Calculated results with some random noise added

compound	space group	case	functional	remark	result
HfSiO4	I41/amd	first-neighbour pair formed by Al occupying one Si site and the H_i defect	approximate HSE06	-	thermodynamic charge transition level (0/-2) from the valence band 5.12 eV
rhombohedral LaAlO3	-	O vacancy beside a Si atom occupying an Al site	approximate HSE06	-	binding energy (positive if they attract) (Si_Al(+1) + v_O(+2) → Si_Al–v_O(+3)) 0.15 eV
wurtzite ZnO	-	Sn replacing a Zn atom beside F on the O site	approximate HSE06	-	binding energy (positive if they attract) (F_O(+1) + Sn_Zn(+2) → F_O–Sn_Zn(+3)) -1.11 eV
beta-Si3N4	-	one C atom in place of a host Si atom as a nearest neighbour of a vacant Si site	approximate HSE06	the host may rearrange around C_Si–v_Si(-1); the host may rearrange around C_Si–v_Si(-2); C_Si–v_Si can rearrange into a lower defect	(-1/-2) level measured from the valence band maximum 3.21 eV
InGaZnO4	P2/m	Ga occupying one Zn site adjacent to one W atom in place of a host In atom, an ordered alloy	approximate HSE06	Ga_Zn–W_In(+4) may not be converged; W_In(+3) may not be converged	binding energy associated with Ga_Zn(+1) + W_In(+3) → Ga_Zn–W_In(+4) -0.28 eV
corundum (Al2O3)	-	Ca on the Al sublattice adjacent to a single La atom replacing Al	approximate HSE06	-	energy lowering upon pairing, Ca_Al(+1) + La_Al(+1) → Ca_Al–La_Al(+2) 0.73 eV
bixbyite Sc2O3	-	single H interstitial with substitutional Mg on the Sc site as its nearest neighbour	approximate HSE06	-	binding energy (positive if they attract) (Mg_Sc(-1) + H_i(+1) → Mg_Sc–H_i(0)) 0.49 eV
4H-SiC	-	1NN complex of an extra O atom between lattice sites with an interstitial O atom	approximate HSE06	-	E(0/-2) − E_VBM 1.92 eV
GaSb	F-43m	magnesium hopping via vacancies, zinc-blende, on Ga's site, paired with a vacancy of Ga, charge -4	approximate r2SCAN	The guest and the vacancy have formal charges of one sign, so they may repel, and be kept together only by the definition; In r2SCAN a form with the empty site further from the guest, or the host further rearranged, lies up to 0.1 eV below the lowest compact form; The r2SCAN search in 128 sites also met a path whose top is at only about 1.6 eV	migration barrier (in all three dimensions) 1.71 eV
monoclinic HfO2	P21/c	Mg on Hf's site next to N on O's site	approximate HSE06	-	binding energy of the complex formed via Mg_Hf(-2) + N_O(-1) → Mg_Hf–N_O(-3) -1.19 eV
hexagonal La2O3	P-3m1	Zr on La's site next to interstitial O	approximate HSE06	-	thermodynamic charge transition level (+2/+1) from the valence band 0.17 eV
zinc-blende CdTe	F-43m	P on Te's site next to a vacancy of Te	approximate HSE06	-	binding energy associated with P_Te(-1) + v_Te(+2) → P_Te–v_Te(+1) 0.75 eV
silicon	-	interstitial F beside a Zn atom occupying a Si site	approximate HSE06	-	binding energy (positive if they attract) (Zn_Si(-2) + F_i(+1) → Zn_Si–F_i(-1)) 1.55 eV
monoclinic ZrO2	-	interstitial O atom with Cl at a site normally held by O as its nearest neighbour	approximate HSE06	Cl_O–O_i(+5) has rearranged away from the named sites; the host may rearrange around Cl_O–O_i(+5); Cl_O–O_i(+5) may not be converged; the host may rearrange around Cl_O(+3)	equilibrium binding energy at the host's own trapped hole's level 0.07 eV
zinc-blende SiGe	-	P_Ge-Sb_Si complex, an ordered alloy	approximate HSE06	P_Ge–Sb_Si(+2) can rearrange into a lower defect	thermodynamic +2/+1 level above the valence band -0.11 eV
rock-salt MgO	-	+1 state of H atom at an interstitial site	approximate r2SCAN	-	rate-limiting migration barrier (in all three dimensions) 0.62 eV
Ge-I	-	C_Ge-H_i complex	approximate HSE06	-	complex binding energy for total charge -1 1.15 eV
wurtzite AlN	-	nearest-neighbour pair of Ca occupying one Al site and O on the N sublattice	approximate HSE06	-	binding energy at E_F = the conduction band's bottom 0.68 eV
zinc-blende GaAs	F-43m	Ga atom occupying an As site next to a Ga_As substitution	approximate HSE06	-	binding energy evaluated at the valence band's top 0.56 eV
zircon-type ZrSiO4	-	La at a Zr site beside F at an O site	approximate HSE06	-	fixed-charge binding energy (q = 0) 0.74 eV
ZnTe	-	P_Te–V_Te pair with charge +1, zinc-blende	approximate HSE06	-	hopping barrier for long-range diffusion (in all three dimensions) 2.52 eV
Hf0.5Zr0.5O2 in hafnia's polar orthorhombic form, with Hf and Zr in alternate (001) planes	-	complex of one La atom in place of a host Zr atom and a single N atom replacing O at nearest-neighbour separation	approximate HSE06	-	energy lowering upon pairing, La_Zr(-1) + N_O(+2) → La_Zr–N_O(+1) 0.7 eV
diamond	-	1NN complex of the Al-on-C substitution with one S atom in place of a host C atom	approximate HSE06	-	energy of the 0/-1 transition above the valence band top 5.05 eV
TiSi2	-	Ti-site Zr with an adjacent Ti vacancy, C54	approximate r2SCAN	-	migration enthalpy (in all three dimensions) 4.24 eV
c-In2O3	-	complex of C at a site normally held by O and the Ge-on-In substitution at nearest-neighbour separation	approximate HSE06	the host may rearrange around C_O–Ge_In(+7); C_O–Ge_In(+7) may not be converged; the host may rearrange around C_O–Ge_In(+5); C_O–Ge_In(+5) may not be converged	transition level above valence band (+7/+5) 1.13 eV
2H-MoS2	-	substitutional F on the S site as a nearest neighbour of the H_i defect	approximate HSE06	-	+2/0 thermodynamic level below the CBM 1.4 eV
BN	P63/mmc	Ti migration by the interstitial mechanism, hexagonal, charge +2, unpaired electrons: 2	approximate r2SCAN	-	activation energy for migration (within the (0 0 1) plane) 1.02 eV
3C-GaP	-	V_Ga defect paired with substitutional Zn on the Ga site at nearest-neighbour distance	approximate HSE06	Zn_Ga–v_Ga can rearrange into a lower defect; v_Ga can rearrange into a lower defect	energy gain upon Zn_Ga(-1) + v_Ga(-2) → Zn_Ga–v_Ga(-3) 0.27 eV
garnet Y3Al5O12	-	Ag_int in charge state +1	approximate r2SCAN	-	long-range migration barrier (in all three dimensions) 0.61 eV
β-Ga2O3	-	Mg_Ga-H_i pair	approximate HSE06	-	transition level below conduction band (+1/0) 3.43 eV
tungstenite (WS2)	P63/mmc	single H interstitial paired with substitutional Cl on the S site at nearest-neighbour distance	approximate HSE06	-	0/-1 charge-state transition energy above the VBM 0.8 eV
wurtzite GaN	P63mc	Sn_Ga substitution next to substitutional Sn on the Ga sublattice	approximate HSE06	-	binding energy for E_F pinned at the conduction band's bottom -0.35 eV